Rough figures, taken from calculations and perturbed at random.

Note that the approximate hybrid DFT (HSE06) binding energy (positive if they attract) (between neutral defects) for W_Mo-Cl_S in 2H-MoS₂ (#194) is about -0.20 eV.
In the case of Ca on Ga's site next to a vacancy of Ga in wurtzite GaN (P63mc) (remark: the host may rearrange around Ca_Ga–v_Ga(-1); Ca_Ga–v_Ga can rearrange into a lower defect), the metastable transition level above valence band (-1/-2) from approximate DFT (r2SCAN) is about 1.7 eV.
Within approximate hybrid DFT (HSE06), the top of the highest hop in which the guest moves for the tungsten–vacancy pair moving on the titanium sublattice in rutile O₂Ti (#136, doubly negative) comes to about 2.5 eV.
We consider oxygen substituted for nitrogen at the interface of AlN grown on GaN(0001) (2.85×10¹⁴ atoms/cm²), for which the approximate hybrid DFT (HSE06) segregation energy (from the interior of AlN) is -0.38 eV.
